Er3NpMn8Ge8 (P-4m2) by ML-r2SCAN => elastic modulus c12 39 GPa
Ce3W2Nb4 (C2/m) by ML-r2SCAN => elastic modulus c12 73 GPa
NaSr8Ta3O15 (Cm) by ML-r2SCAN => elastic modulus c12 63 GPa
Li2Sc3Ge3 (Cmcm) by ML-r2SCAN => elastic modulus c12 43 GPa
TiScGa2 (I-4m2) by ML-r2SCAN => elastic modulus c12 87 GPa
Y4Zn2AsS (P2/m) by ML-r²SCAN+rVV10 => elastic modulus c12 42 GPa
GaFeIrPt2 (I-4m2) by ML-r2SCAN => elastic modulus c12 196 GPa
Pd6Cu2Ge (Immm) by ML-r2SCAN => elastic modulus c12 150 GPa
V5Ti (C2/m) by ML-r2SCAN => elastic modulus c12 94 GPa
CoAl(BO3)2 (R-3) by ML-r²SCAN+U => elastic modulus c12 143 GPa
Sn6CoRh2Pt (R3) by ML-r2SCAN => elastic modulus c12 82 GPa
PrBiO2S (P21/m) by ML-r2SCAN => elastic modulus c12 52 GPa
Y2Rh3As (R-3m) by ML-r2SCAN => elastic modulus c12 82 GPa
Y2Ni3Pd2 (C2/m) by ML-r2SCAN => elastic modulus c12 105 GPa
Ti2SO6 (P21212) by ML-r²SCAN+rVV10 => elastic modulus c12 59 GPa
Ti4V8Si3N6 (C2/c) by ML-r2SCAN => elastic modulus c12 134 GPa
NdMgNi4 (F-43m) by ML-r2SCAN => elastic modulus c12 99 GPa
YbRu2Rh10 (Cmcm) by ML-r2SCAN => elastic modulus c12 173 GPa
SrNiZn (P63/mmc) by ML-r2SCAN => elastic modulus c12 47 GPa
Ag2CdSiS4 (I-42m) by ML-r²SCAN+rVV10 and r²SCAN => elastic modulus c12 59 GPa
TmFeRh3 (P63/mmc) by ML-r2SCAN => elastic modulus c12 139 GPa
Hf2RuGa8 (P4/mmm) by ML-r2SCAN => elastic modulus c12 59 GPa
RhPtZn4Si2 (P-42m) by ML-r2SCAN => elastic modulus c12 124 GPa
SrLa2HfP4 (P2/m) by ML-r2SCAN => elastic modulus c12 41 GPa